Estimated by a model fitted to DFT

{"formula": "monoclinic HfO2", "sg": "P21/c", "case": "Cu on Hf's site next to Cu on Hf's site", "xc": "ML-HSE06", "E_bind for (Cu_Hf–Cu_Hf)^1- formed from Cu_Hf^1- + Cu_Hf^0 (positive if bound) [eV]": 1.21}